* Al<sub>2</sub>ZrHf (Amm2), (210)-oriented surface: ML-DFT-r2SCAN surface energy 1.94 J/m²
* V<sub>3</sub>Te (Pm-3n), (221)-oriented surface: ML-r2SCAN+rVV10 surface energy 2.24 J/m²
* La3Lu5Pd4 (Pm), (010) surface: ML-DFT-r2SCAN surface energy 1.07 J/m²
* La4Ge7 (C2221), (001) surface: ML-DFT-r2SCAN surface energy 0.76 J/m²